To the reader: each result here is what a machine-learned model estimates the named functional would give, not a calculation or measurement. Some random noise has been added.

ML-predicted r²SCAN puts the segregation energy (best interface site versus semiconductor bulk, negative values favour pile-up) for interstitial Zn located at the Si (110)/YRh5 boundary (remark: an idealized interface) at about -3.2 eV.
Modelling an interface between ZrIr3 and Si (111) containing an extra Li atom between lattice sites (remark: an idealized interface) with ML-predicted r²SCAN, one finds that the best-site segregation energy (interface minus semiconductor interior) is -0.7 eV.
For O on P's site next to interstitial Co in zinc-blende InP (F-43m), the binding energy (positive if they attract) (between neutral defects) at the ML-predicted HSE06 level of theory is 0.5 eV.
With exchange and correlation described by ML-predicted HSE06, the complex binding energy (positive if bound) for neutral pair from neutral constituents for the Pd–Mo complex (Pd(Ge)–Mo(i)) in Ge is about 1.89 eV.
Estimated E_bind (neutral pair from neutral constituents, positive = bound) for the Be_Ge-Naᵢ complex in zinc-blende Si₀.₅Ge₀.₅ (atomically ordered alloy) (ML-predicted HSE06): 1.4 eV.
Modelling Au on In's site next to interstitial O in bixbyite In2O3 (Ia-3) with ML-predicted HSE06, one finds that the binding energy for neutral pair from neutral constituents (> 0 is attractive) is 0.2 eV.
Going by ML-predicted HSE06, the pairing energy (neutral pair from neutral constituents, positive if bound) for As on O's site next to interstitial Fe in Si2N2O (Cmc21) should be about 4.8 eV.
The pairing energy (isolated neutral defects minus neutral pair, positive if bound) that ML-predicted HSE06 assigns to Ag at a site normally held by Mo and the O adatom side by side in 1L-MoSe2 is about 1.1 eV.
Within the ML-predicted r²SCAN approximation, the bulk-to-interface transfer energy (dopant energy at the best interface site minus that in the semiconductor) for C on a host lattice site at the ScIn3/SiGe (100) interface (remark: an idealized interface) takes the value about -0.9 eV.
ML-predicted r²SCAN | Mo (110) deposited over 7.8 atoms/nm² of F on TaN-terminated Ta2N (11-21) (ε-Fe2N type) (remark: not checked against measurements) | work of separation after relaxation | 0.87 J m⁻²
For a system consisting of Na at a substitutional site paired with O at a substitutional site (NaGe–OGe) in diamond-cubic Ge, the ML-predicted HSE06 binding energy of the complex for neutral defects (positive means attraction) is 3.0 eV.
Density functional theory with ML-predicted r²SCAN puts the impurity-modified work of separation for the Al3Sc (111)/TaSi2 (0001) (C40 type) stack with F impurities at 1.0e15 cm⁻² between the layers (remark: not checked against measurements) at 0.6 J m⁻².
